Learned estimates of DFT results for known or invented materials:

Calculations on cubic Zr6AuGa [No. 200] with ML-DFT-r2SCAN yield a formation energy per atom of -0.36 eV/atom.
Calculations on monoclinic MgSc2Al8In2S18 [No. 12] with ML-r2SCAN+rVV10 yield a formation energy per atom of -1.34 eV/atom.